At the ML-DFT (r2SCAN) level, IrGa in contact with AlGaN2(000-1) shows a specific interface energy γ_i of 1.8 J m-2.
At the ML-DFT (r2SCAN) level, yttrium in contact with gallium nitride (0001) shows a specific interface energy γ_i of -3.2 J m-2.
At the ML-DFT (r2SCAN) level, barium monogermanide in contact with 3C-SiC(001) shows a specific interface energy γ_i of 1.7 J m-2.
At the ML-DFT (r2SCAN) level, trichromium silicide in contact with α-Ga2O3(0001) shows a specific interface energy γ_i of 1.1 J m-2.
At the ML-DFT (r2SCAN) level, Ni4B3 in contact with In2AsP(001) shows a specific interface energy γ_i of 1.2 J m-2.
At the ML-DFT (r2SCAN) level, ScNi2 in contact with InAlP2(001) shows a specific interface energy γ_i of -0.3 J m-2.
At the ML-DFT (r2SCAN) level, samarium in contact with cadmium telluride (001) shows a specific interface energy γ_i of -2.1 J m-2.
At the ML-DFT (r2SCAN) level, NbO on AlSb(001) shows a specific interface energy γ_i of -0.8 J m-2.
At the ML-DFT (r2SCAN) level, ZrGa on Ga2AsP(110) shows a specific interface energy γ_i of 0.2 J m-2.
According to ML-DFT (r2SCAN), PdPb2 in contact with gallium antimonide (001) has a specific interface energy γ_i of 0.5 J m-2.
At the ML-DFT (r2SCAN) level, La2Sn5 in contact with H-terminated diamond(111) shows a specific interface energy γ_i of -0.5 J m-2.
At the ML-DFT (r2SCAN) level, IrSn2 in contact with Cd2SeTe(001) shows a specific interface energy γ_i of 0.8 J m-2.
At the ML-DFT (r2SCAN) level, YIr on 4H-SiC(0001) shows a specific interface energy γ_i of 1.3 J m-2.
According to ML-DFT (r2SCAN), CuAl in contact with beryllium telluride (001) has a specific interface energy γ_i of 1.1 J m-2.
At the ML-DFT (r2SCAN) level, WGe2 on ZnO(10-10) shows a specific interface energy γ_i of 1.5 J m-2.
At the ML-DFT (r2SCAN) level, YSb on Si(111), with segregated Cl shows a specific interface energy γ_i of 0.1 J m-2.